# Estimates from a network trained on simulations for possibly hypothetical materials

- Sn2ZnGeTe2Se2 (C2), Se vacancy, in the growth that favours it most: ML-r2SCAN+rVV10 with HSE06 band edges (remark: further charges may be stable) E_form (E_F at midgap) 1.51 eV
- Mg2O4Si (Fd-3m), As substitutional on Si (As_Si), optimal growth conditions for forming the defect: ML-r2SCAN with HSE06 band edges (remark: further charges may be stable) E_form (E_F at midgap) 1.28 eV
- IrSbTe (P213), F on Te's site, in the growth that favours it most: ML-r2SCAN with HSE06 band edges (remark: further charges may be stable) E_form (E_F at midgap) 2.17 eV
- NiSi64 (R-3m), Al in an interstitial position (Al_i): an ML model of the study of a defect (r2SCAN, against HSE06's band edges) (remark: further charges may be stable) E_f(defect) at E_F = (E_V + E_C)/2 for the most favorable chemical potentials 2.84 eV
- LaO4Ta (P2/c), Na substitutional on La (Na_La): an ML model of the study of a defect (r2SCAN, against HSE06's band edges) (remark: further charges may be stable) E_f(defect) at E_F = (E_V + E_C)/2 for the most favorable chemical potentials 0.47 eV
- CdCu2Se4Si (Pmn2_1), H in an interstitial position (H_i): an ML model of the study of a defect (r2SCAN, against HSE06's band edges) (remark: further charges may be stable) E_f(defect) at E_F = (E_V + E_C)/2 for the most favorable chemical potentials 1.83 eV
- BaCa2CdS4 (Cmmm), La substitutional on Ca (La_Ca): an ML model of the study of a defect (r2SCAN, against HSE06's band edges, with one trapped carrier's self-interaction removed) (remark: further charges may be stable) E_f(defect) at E_F = (E_V + E_C)/2 for the most favorable chemical potentials -0.37 eV
- CaO2Sr (I4_1/amd), Li substitutional on Ca (Li_Ca), optimal growth conditions for forming the defect: ML-r2SCAN with HSE06 band edges (remark: further charges may be stable) E_form (E_F at midgap) -0.02 eV
- HfTa2O7 (Pnna), interstitial K: an ML model of the study of a defect (r2SCAN, against HSE06's band edges) (remark: further charges may be stable) E_f(defect) at E_F = (E_V + E_C)/2 for the most favorable chemical potentials 0.79 eV
- GeSb2Zn (I-42d), Sb antisite on the Zn site (Sb_Zn), optimal growth conditions for forming the defect: ML-r2SCAN+rVV10 with HSE06 band edges (remark: further charges may be stable) E_form (E_F at midgap) 1.89 eV
- MgAl2Te2S2 (C2), Ga on Al's site: an ML model of the study of a defect (r2SCAN+rVV10, against HSE06's band edges, with one trapped carrier's self-interaction removed) (remark: further charges may be stable) E_f(defect) at E_F = (E_V + E_C)/2 for the most favorable chemical potentials 0.11 eV
- orthorhombic AgInS2, Te in an interstitial position (Te_i): an ML model of the study of a defect (r2SCAN, against HSE06's band edges) (remark: further charges may be stable) E_f(defect) at E_F = (E_V + E_C)/2 for the most favorable chemical potentials 1.95 eV
- Pb4SSeTe2 (P2/m), Eu substitutional on Pb (Eu_Pb): an ML model of the study of a defect (r2SCAN+rVV10, against HSE06's band edges) (remark: further charges may be stable) E_f(defect) at E_F = (E_V + E_C)/2 for the most favorable chemical potentials 0.06 eV
- HgNa2O2 (I4/mmm), O self-interstitial (O_i), optimal growth conditions for forming the defect: ML-r2SCAN with HSE06 band edges (remark: further charges may be stable) E_form (E_F at midgap) 2.08 eV
- Ga5Ge2As4P (P-62m), interstitial As, in the growth that favours it most: ML-r2SCAN+rVV10 with HSE06 band edges (remark: further charges may be stable) E_form (E_F at midgap) 3.13 eV
- Sr4Ta2O9 (P21/c), Ta on Sr's site, in the growth that favours it most: ML-r2SCAN with HSE06 band edges (remark: further charges may be stable) E_form (E_F at midgap) -1.92 eV